formula; space group; case; functional; remark; result
trigonal O15 Ra5 Sb4(0001) surface; P-3m1; -; ML-r2SCAN; -; VBM depth below vacuum 4.73 eV
y-Y2Si2O7(011) surface; -; -; ML-r2SCAN+rVV10; -; surface energy γ 1.36 J m⁻²
KTaO3/K0.5Na0.5Ta0.25Nb0.75O3 on Sr0.5Pb0.5Zr0.25Sn0.75O3(001); -; -; an ML model of a dielectric-dependent hybrid + SOC; this method failed a lab check; VBO (first layer − the second layer) -0.15 eV
tetragonal Al4 Ga2 Na1 Ni1; P4/mmm; -; ML-PBEsol; -; electrical resistivity at 300 K 9.5 uOhm cm
MgCu2 contact on Si (100), with C segregation; -; -; ML-r2SCAN; -; energy per unit interface area 0.90 J m⁻²
tetragonal Cs1 Rb2 Se4 V1; I-42m; -; ML-r2SCAN+rVV10; -; predicted bandgap energy 1.46 eV
monoclinic Mo1 N4 Sr3; C2/c; -; ML-r2SCAN; -; electron band mass 1.17 mₑ
trigonal Al15 B1 Ca2 N20 Ti2; P3m1; -; ML-r2SCAN; -; bulk modulus B0 195 GPa
orthorhombic Na2PtO2 (011) on a cubic TiN (100) substrate; -; -; ML-r2SCAN+rVV10; this method failed a lab check; work of separation 0.97 J m⁻²
interface between Cu3La and a-Al2O3, with 4.5 O/nm² at the interface; -; -; ML-r2SCAN; a learned potential made the glass; unrelaxed W_sep 2.68 J m⁻²
monoclinic As1 S2 Sb2; C2/m; N on the S site (N_{S}); ML-HSE06; further charges may be stable; (-/0) CTL above the VBM 0.00 eV
amorphous Y48Al33Si14Ti5 oxide; -; -; ML-r2SCAN; a learned potential made the glass; form. energy -3.43 eV per atom